Rough figures, taken from calculations and perturbed at random

cuprite (Cu2O), Cl_O-V_O complex
functional: approximate HSE06
energy released by the reaction Cl_O(+1) + v_O(0) → Cl_O–v_O(+1): 0.62 eV

bulk 2H-WS2, complex of substitutional Nb on the W site and one N atom in place of a host S atom at nearest-neighbour separation
functional: approximate HSE06
binding energy of the complex formed via N_S(0) + Nb_W(-1) + h⁺ → N_S–Nb_W(0): -0.17 eV

bixbyite In2O3, 1NN complex of a vacant In site with Ti at a site normally held by In
functional: approximate HSE06
remark: the host may rearrange around Ti_In–v_In(+2); the host may rearrange around v_In(+1)
binding energy for Ti_In(+1) + v_In(+1) → Ti_In–v_In(+2): 0.48 eV

β-Ga2O3 (C2/m), Be on Ga's site next to C on O's site
functional: approximate HSE06
pair binding energy at total charge +3: 2.11 eV